ML estimates for real and hypothetical materials

formula & symmetry & system & method & remark & result \\
\hline
4H-SiC channel with a B0.9P0.1O1.6 dielectric & - & - & ML-r²SCAN with hybrid band edges & a learned potential made the glass; this method failed a lab check & electron barrier 3.98 eV \\
Tm2GeTe4 & P21/c & - & ML-HSE06 & - & electronic permittivity 11.5 \\
Hf3GeSe8 & Fmm2 & - & ML-r²SCAN+rVV10 & without LO-TO splitting & top optical phonon 267 cm-1 \\
CaHfGeO5 & C2/c & neutral O vacancy, O-rich & ML-r2SCAN & - & defect formation energy 4.11 eV \\
(SiO2)0.734(Al2O3)0.177(La2O3)0.089 glass & - & - & ML-r2SCAN & a learned potential made the glass & formation energy -3.09 eV/atom \\
ordered Hg0.5Zn0.5Te (0 0 1) & P-4m2 & from the bulk band edges & ML-r²SCAN+rVV10 & - & ionization energy 4.92 eV \\
InAs0.875P0.125/GaAs0.0625Sb0.9375 interface, pseudomorphic on InP(001) & - & - & ML-HSE06 + spin-orbit coupling & this method failed a lab check & electron barrier from the first layer into the second 0.93 eV \\
V2C(010) (Pbcn) on top of Nb2O(100) (C2/m), coincidence cell 2 & - & - & ML-r²SCAN+rVV10 & this method failed a lab check & work of separation 4.40 J/m² \\